Estimates from a network trained on simulations for known or invented materials (not simulated directly)

Crystal	Theory	Remark	low-frequency dielectric constant
amorphous S oxynitride with 30% N	ML-r²SCAN	a learned potential made the glass	6.61
amorphous In0.1Ge0.1Se0.8	ML-r²SCAN	a learned potential made the glass	11.0
amorphous Hf41Al33Y20La6 oxynitride with 13% N	ML-r²SCAN	a learned potential made the glass	17.1
amorphous In0.53W0.47O2.205	ML-r²SCAN	a learned potential made the glass	13.0
amorphous HfO2-ZrO2-La2O3 (26.7 mol% ZrO2 and 7 mol% La2O3, balance HfO2)	ML-r²SCAN	a learned potential made the glass	21.2
amorphous Ta35Nb34Ti24Si7 oxide	ML-r²SCAN	a learned potential made the glass	20.5
amorphous ZnO-Al2O3-SiO2-HfO2 (14.3 mol% SiO2, 13.2 mol% HfO2 and 9.9 mol% Al2O3, balance ZnO)	ML-r²SCAN	a learned potential made the glass	11.5
amorphous Lu51Hf43Ti6 oxide	ML-r²SCAN	a learned potential made the glass	17.4
amorphous Ag14In10Se54Te22	ML-r²SCAN	a learned potential made the glass	25.4
amorphous ZnO0.55N0.3	ML-r²SCAN	a learned potential made the glass	13.8
amorphous La2O3-SnO2-ZnO (32.5 mol% La2O3 and 21.2 mol% ZnO, balance SnO2)	ML-r²SCAN	a learned potential made the glass	19.6
amorphous In2O3-WO3-P2O5 (29.1 mol% WO3 and 13.7 mol% P2O5, balance In2O3)	ML-r²SCAN	a learned potential made the glass	13.6
amorphous TiO2-WO3-Nb2O5-ZrO2 (20.5 mol% WO3, 8.1 mol% Nb2O5 and 4.3 mol% ZrO2, balance TiO2)	ML-r²SCAN	a learned potential made the glass	23.9
amorphous Hf0.75Si0.15Al0.1O1.57N0.26	ML-r²SCAN	a learned potential made the glass	16.7
amorphous ZrO2-CaO-ZnO (23 mol% CaO and 19 mol% ZnO, balance ZrO2)	ML-r²SCAN	a learned potential made the glass	19.8
amorphous La48Sc45Ta7 oxide	ML-r²SCAN	a learned potential made the glass	23.7
amorphous In2O3-B2O3-SiO2-Al2O3 (19.8 mol% SiO2, 11.7 mol% B2O3 and 5.4 mol% Al2O3, balance In2O3)	ML-r²SCAN	a learned potential made the glass	13.0
amorphous Ge60Al40 oxide	ML-r²SCAN	a learned potential made the glass	7.5
amorphous Al39Hf28Ta21Ti12 oxide	ML-r²SCAN	a learned potential made the glass	15.4
amorphous Bi2O3-Al2O3-TeO2 (34.7 mol% TeO2 and 28.9 mol% Al2O3, balance Bi2O3)	ML-r²SCAN	a learned potential made the glass	17.9
amorphous Si44Te34Sb22	ML-r²SCAN	a learned potential made the glass	18.6
amorphous Lu64Mg36 oxide	ML-r²SCAN	a learned potential made the glass	14.0
amorphous HfO2-SiO2-TiO2-Al2O3 (32 mol% SiO2, 16.5 mol% TiO2 and 3.1 mol% Al2O3, balance HfO2)	ML-r²SCAN	a learned potential made the glass	12.5
amorphous Nb0.55Hf0.45O0.91N0.91	ML-r²SCAN	a learned potential made the glass	28.5